In place of calculations or measurements, all entries below give a machine-learned model's estimate of what the named method would yield. Some random noise has been added.

If you need the defect-defect binding energy for zinc-blende GaP containing an extra Fe atom between lattice sites and the Cu-on-Ga substitution as nearest neighbours (remark: all defects neutral), surrogate HSE06 gives 2.58 eV.
For reference, the surrogate HSE06 neutral-pair binding energy for the first-neighbour pair formed by Cu occupying one W site and an interstitial Al atom in WS2 (P63/mmc) is 2.48 eV.
This section concerns the Cl_i defect and the Nb_Zr substitutional defect on neighbouring sites in monoclinic ZrO2, whose binding energy (neutral pair relative to its separate neutral parts, positive if bound) in surrogate HSE06 is 4.2 eV.
For the binding energy (neutral pair relative to its separate neutral parts, positive if bound) for the nearest-neighbour configuration of substitutional Se on the O site and the Fe_Al substitutional defect in Al2O3 (R-3c), the surrogate HSE06 value is about 1.55 eV.
The surrogate HSE06 prediction for the neutral-state binding energy of a single Ti vacancy with an interstitial Ag atom as its nearest neighbour in SrTiO3 is 6.71 eV.
Note on the nearest-neighbour configuration of P substituting for W and one Fe atom in place of a host W atom in monolayer WS2 (remark: all defects neutral): pairwise binding energy with surrogate HSE06 is 1.4 eV.
Modelling the Fe interstitial next to the Ba_C substitutional defect in C with surrogate HSE06, one finds that the neutral-pair binding energy (positive when the pair is more stable than its separate neutral parts) is 6.40 eV.
This section concerns the nearest-neighbour pair of Cl substituting for O and substitutional N on the O site in bixbyite Y2O3, whose neutral complex binding energy in surrogate HSE06 is 4.1 eV.
Q: What is the surrogate HSE06 neutral binding energy (referenced to the two isolated neutral defects, positive if pairing is favoured) for the nearest-neighbour configuration of one O atom in an interstitial position and substitutional La on the Ga site in GaSb? A: about 1.8 eV.
The entry for a single Bi atom replacing O and the Co_i defect on neighbouring sites in cuprite Cu2O records the surrogate HSE06 complex binding energy (sum of the two neutral formation energies minus that of the neutral pair) as 1.4 eV.
